Estimates, from a fitted model

Columns: ML-estimated elastic stiffness constant C11 [gigapascals]; ML-estimated melting point [K]
calcium fluoride hydride: 110 1420
Ba3Sb2FeO9: 180 1791
Al0.8Rh0.06Co6.26W0.88: 280 1541
BaCsF3: 66 1282
GeZn2: 110 789
In0.8Co6.32W0.748Ga0.132 (Pm-3m, #221): 230 1433
Cs5ClO6: 37 777
HoRh4Pb: 220 1797
Pt4Ir: 370 1883
W3Sb6.38S0.62: 200 1523
YTl9Te6: 52 961
In4LaSb12: 77 839
BaK2FeClF5: 80 1092
NdGaRh4: 220 1797
Er3Co29Si4Cr10: 260 1587
Gd2O7Sc0.1Ti1.9: 330 2094